According to ML-hybrid DFT (HSE06), a hydrogen interstitial defect (H_{i}) in La2Ta3O8S2 (Pnnm) (remark: further charges may be stable) has a trap level Et − Ev (+1/0) of 0.74 eV.
According to ML-r2SCAN+rVV10, Hg2ZnS3 (Cmc21) (calculated at 300 K) has a lattice thermal conductivity κl in the absence of isotopic disorder of 0.69 W/m-K.
At the ML-DFT (r2SCAN) level, a neutral platinum vacancy (V_{Pt}) in NiPt7 (Fm-3m) (Pt-rich regime) shows a formation enthalpy of 0.82 eV.
At the ML-DFT (r2SCAN) level, Ir at infinite dilution in Re (P63/mmc) shows an E_sol relative to the pure solute element of -0.68 eV.
According to ML-r2SCAN with hybrid band edges, a-Nb0.8Zr0.2O2.4 on top of MoS2 monolayer (remark: a learned potential made the glass; this method failed a lab check) has a conduction band offset Ec(Nb0.8Zr0.2O2.4) − Ec(MoS2) of 0.56 eV.
At the ML-r2SCAN with hybrid band edges level, amorphous Sc0.7Ga0.3O1.5 on monolayer WS2 (remark: a learned potential made the glass; this method failed a lab check) shows a conduction band offset Ec(Sc0.7Ga0.3O1.5) − Ec(WS2) of 1.85 eV.
At the ML-DFT (r2SCAN) level, a (101)-oriented Tc3Ni surface (I4/mmm) shows a surface energy γ of 2.99 J/m^2.
According to ML-DFT (r2SCAN), Na3Si2AgO6 (Ibam) has a conduction-band effective mass of 0.53 m_e.
At the ML-GW (G0W0 from HSE06) level, NaAsScS3 (C2/m) shows a predicted band-gap energy of 1.90 eV.
According to ML-HSE06+SOC, In0.75Al0.1875Ga0.0625As/InAs0.1875P0.75Sb0.0625 on AlAs0.125Sb0.875(001) (remark: this method failed a lab check) has a conduction band offset Ec(InAs0.1875P0.75Sb0.0625) − Ec(In0.75Al0.1875Ga0.0625As) of 0.10 eV.
According to ML-DFT (r2SCAN), CsBeAsO4 (Pna21) has a conduction-band effective mass of 0.51 m_e.
According to ML-hybrid DFT (HSE06), EuAu4F12 (Im-3m) has a predicted band-gap energy of 0.00 eV.
According to ML-DFT (r2SCAN), the (111) surface of Mg5In3 (I4/mcm) has a WF of 3.83 eV.
At the ML-DFT (r2SCAN) level, a film of CrP2 on 6H-SiC(000-1) shows an interfacial energy γ of 1.77 J/m^2.
According to ML-DFT (r2SCAN), HfZr6TiIn4S16 (R3) has a formation enthalpy of -1.48 eV per atom.
At the ML-DFT (r2SCAN) level, Cu2Ir21Au (P2/m) shows an incompressibility of 321 GPa.
According to ML-DFT (r2SCAN), ZrRu2 on BAs(001) has an interfacial energy γ of 0.62 J/m^2.
According to ML-r2SCAN+rVV10 with HSE06 band edges, K(110) on TiO2(001) (anatase structure) has an n-type barrier height of -0.07 eV.
According to an ML model of the study of a defect (r2SCAN+rVV10, against HSE06's band edges, with one trapped carrier's self-interaction removed), a fluorine-on-sulfur substitution (F_{S}) in ordered SnSe0.5S0.5 (Pma2) (remark: further charges may be stable) has a mid-gap defect formation energy in the most favourable chemical-potential limit of 0.89 eV.
According to ML-DFT (r2SCAN), NbVSn4 (I4/mcm) has a Drude plasma energy ħΩ_p of 2.63 eV.
According to ML-DFT (r2SCAN), MnCrBr6 (C2/m) has a predicted band-gap energy of 0.00 eV.
At the ML-DFT (r2SCAN) level, CsSr2SiAgHO6 (R3) shows a conduction-band effective mass of 4.8 m_e.
At the ML-r2SCAN+rVV10 level, Fe2GaAlTe4 (I-42m) shows a predicted band-gap energy of 0.32 eV.
At the ML-DFT (r2SCAN) level, the (001) surface of AgCd2AlO4 (I-42m) (from the bulk band edges) shows an ionization energy of 5.02 eV.